Machine-learning estimates, not calculations

estimated r²SCAN+rVV10 run on bcc Cs(100) with a cubic YZn(100) overlayer finished: work of separation = 0.7 J/m²
estimated r²SCAN+rVV10 run on cubic SiGe(110) with a D03 LaMg3(100) overlayer (remark: this method failed a lab check: work of separation) finished: work of separation = 2.27 J/m²
estimated r²SCAN+rVV10 run on rhombohedral Bi2Te2S(0001) with a rhombohedral RbNdO2(0001) overlayer finished: work of separation = 0.36 J/m²
estimated r²SCAN+rVV10 run on tetragonal CoPt(001) with a tetragonal FePt(101) overlayer finished: work of separation = 4.51 J/m²
estimated r²SCAN+rVV10 run on hexagonal MoTe2(0001) with a perovskite SrBiO3(011) overlayer finished: work of separation = 0.28 J/m²
estimated r²SCAN+rVV10 run on trigonal SrMg2Sb2(0001) with a D03 LaMg3(111) overlayer (remark: this method failed a lab check: work of separation) finished: work of separation = 1.24 J/m²
estimated r²SCAN+rVV10 run on La(111)–Co2Si-structured Ni2Si(101) interface (remark: this method has passed no lab check, and failed one on pairs that react) finished: work of separation = 3.22 J/m²
estimated r²SCAN+rVV10 run on hexagonal CdSe(10-10) with a cubic Nb3Ge(100) overlayer (remark: this method failed a lab check: work of separation) finished: work of separation = 1.8 J/m²
estimated r²SCAN+rVV10 run on cubic ErSb(100) with an orthorhombic TiSi(001) overlayer finished: work of separation = 1.48 J/m²
estimated r²SCAN+rVV10 run on Pm-3n V3Si(100) on Fm-3m LaH2(111) finished: work of separation = 2.26 J/m²
estimated r²SCAN+rVV10 run on Pm-3m LuMg(100) on Pm-3m YAg(111) finished: work of separation = 2.37 J/m²
estimated r²SCAN+rVV10 run on Fm-3m Pd(110) on P4/mbm Nb3B2(100) finished: work of separation = 5.55 J/m²